ML-r2SCAN+rVV10 with HSE06 band edges predicts that a TaSi$_{2}$(0001) (P6$_{4}$22)/GeTe(11$\bar{2}$0) (R3m) stack (remark: this method failed a lab check) has a Schottky barrier height for electrons of 0.60 eV.
ML-r2SCAN+rVV10 with HSE06 band edges gives Cmcm Nb2B3(010) on Pm-3m Na3OCl(100) (remark: this method failed a lab check) a Schottky barrier height for electrons of -0.05 eV.
ML-r2SCAN+rVV10 with HSE06 band edges gives a LuIr$_{2}$(111) (Fd$\bar{3}$m)/YCuS$_{2}$(100) (Pnma) stack (remark: this method failed a lab check) a Schottky barrier height for electrons of 0.86 eV.
ML-r2SCAN+rVV10 with HSE06 band edges gives a C(0001) (P6$_{3}$/mmc)/Er$_{2}$O$_{2}$Se(01$\bar{1}$1) (P$\bar{3}$m1) stack, coincidence cell 3 (remark: this method failed a lab check; 4f levels left out) a Schottky barrier height for electrons of 2.25 eV.
ML-r2SCAN+rVV10 with HSE06 band edges predicts that a Nb(110) (Im$\bar{3}$m)/PtS$_{2}$(001) (Pbca) stack (remark: this method failed a lab check) has a Schottky barrier height for electrons of 0.68 eV.
ML-r2SCAN+rVV10 with HSE06 band edges predicts that an IrGe(001) (Pnma)/ScTaO$_{4}$(110) (P2/c) stack, coincidence cell 2 (remark: this method failed a lab check) has a Schottky barrier height for electrons of 1.83 eV.
ML-r2SCAN+rVV10 with HSE06 band edges predicts that Pm-3m SmRh(110) on Pna21 ZnSiN2(010) (remark: this method failed a lab check; 4f levels left out) has a Schottky barrier height for electrons of 2.30 eV.
ML-r2SCAN+rVV10 with HSE06 band edges gives a MoSi$_{2}$(110) (I4/mmm)/GeF$_{2}$(101) (P2$_{1}$2$_{1}$2$_{1}$) stack (remark: this method failed a lab check) a Schottky barrier height for electrons of 2.38 eV.
ML-r2SCAN+rVV10 with HSE06 band edges predicts that a NbN(10$\bar{1}$0) (P$\bar{6}$m2)/NbBO$_{4}$(100) (I4$_{1}$/amd) stack (remark: this method failed a lab check) has a Schottky barrier height for electrons of 1.30 eV.
ML-r2SCAN+rVV10 with HSE06 band edges predicts that a WN(0001) (P$\bar{6}$m2)/Bi$_{2}$MgO$_{6}$(110) (P4$_{2}$/mnm) stack (remark: this method failed a lab check) has a Schottky barrier height for electrons of -0.99 eV.
ML-r2SCAN+rVV10 with HSE06 band edges predicts that a Pt(100) (Fm$\bar{3}$m)/Bi$_{2}$Te$_{3}$(0001) (R$\bar{3}$m) stack (remark: this method failed a lab check) has a Schottky barrier height for electrons of -0.49 eV.
ML-r2SCAN+rVV10 with HSE06 band edges predicts that a Be(0001) (P6$_{3}$/mmc)/Ca$_{3}$Ti$_{2}$O$_{7}$(100) (Cmc2$_{1}$) stack (remark: this method failed a lab check) has a Schottky barrier height for electrons of 0.81 eV.
ML-r2SCAN+rVV10 with HSE06 band edges predicts that an Ag(100) (Fm$\bar{3}$m)/ScF$_{3}$(110) (Pm$\bar{3}$m) stack (remark: this method failed a lab check) has a Schottky barrier height for electrons of 1.48 eV.
ML-r2SCAN+rVV10 with HSE06 band edges gives a NiS(02$\bar{2}$1) (R3m)/GaAs(110) (F$\bar{4}$3m) stack (remark: this method failed a lab check) a Schottky barrier height for electrons of 0.91 eV.
ML-r2SCAN+rVV10 with HSE06 band edges predicts that Pm-3m RuAl(100) on Fm-3m Li3Sb(111) (remark: this method failed a lab check) has a Schottky barrier height for electrons of 0.37 eV.
ML-r2SCAN+rVV10 with HSE06 band edges predicts that I4/mmm In(110) on P42/mnm GeO2(100) (remark: this method failed a lab check) has a Schottky barrier height for electrons of -0.15 eV.